Machine-learning estimates for materials that may not exist (not first-principles results).

orthorhombic La2SeO6 (space group Pnnm, orthorhombic), at 300 kelvin by ML-r²SCAN → lattice thermal conductivity in 100 nm grains 2.5 W/(m K)
orthorhombic niobium oxytrifluoride (space group Cmcm, orthorhombic), at 300 kelvin by ML-r2SCAN+rVV10 → lattice thermal conductivity in 100 nm grains 4.1 W/(m K)
cubic Bi3Al5O12 (space group Ia-3d, cubic), at 300 kelvin by ML-r²SCAN → lattice thermal conductivity in 100 nm grains 1.6 W/(m K)
tetragonal BaNd2MgAl2O8 (space group I-4, tetragonal), at 300 kelvin by ML-r²SCAN → lattice thermal conductivity in 100 nm grains 2.3 W/(m K)
triclinic Gd3FeMnTe7 (space group P1, triclinic), at 300 kelvin by ML-r²SCAN → lattice thermal conductivity in 100 nm grains 0.6 W/(m K)
Ag2InAlTe4 (space group I-4), at 300 K by ML-r2SCAN+rVV10 → lattice thermal conductivity in 100 nm grains 0.8 W/(m K)
SnSO4 (space group Cmcm), at 300 K by ML-r2SCAN+U → lattice thermal conductivity in 100 nm grains 1.2 W/(m K)
Mg2InTaO6 (space group R3), at 300 K by ML-r2SCAN+U → lattice thermal conductivity in 100 nm grains 5 W/(m K)